1. AlGaP (Al content 68.75%)/Al₀.₆₈₇₅Ga₀.₃₁₂₅As₀.₂₅P₀.₇₅ heterojunction, coherently strained to (110)-oriented GaP: ML-HSE06 + SOC (remark: this method failed a lab check) electron barrier from the first layer into the second 0.0 eV
2. amorphous As–B–Se (27 at.% As, 21 at.% B and 52 at.% Se): ML-r²SCAN with HSE06's shift (remark: a learned potential made the glass; this method failed a lab check) predicted Tauc gap 1.9 eV
3. Cu₁₆Ge₈Si₈TeSe₂₄S₇ (Cm): ML-r²SCANh formation energy -0.4 eV per atom
4. Ir(001) on WSi2(001) (molybdenum disilicide structure): ML-r²SCAN+rVV10 (remark: this method failed a lab check) work of separation 5.5 J/m²
5. AuSn₄ (010) on a cubic LaAlO₃ (110) substrate: ML-r²SCAN+rVV10 (remark: this method failed a lab check) work of separation 0.7 J/m²
6. Zr₅Sc₈YKCsN₁₆ (P2/m): ML-DFT (r2SCAN) shear modulus 107 GPa
7. Sb(0001) on TiAl-ended Ti3AlN(001) (antiperovskite structure): ML-r²SCAN+rVV10 (remark: this method failed a lab check) work of separation 1.4 J/m²
8. Ba5Ga4Se4S7 (Imm2), neutral Ga vacancy, Ga-rich: ML-r²SCAN+rVV10 formation energy 3.7 eV